Estimates, from a fitted model

The ML-estimated bandgap shown by Ca3Na3C2N5 is 3.85 eV.
The ML-estimated bandgap shown by Cd0.25TeZn0.75 is 2.05 eV.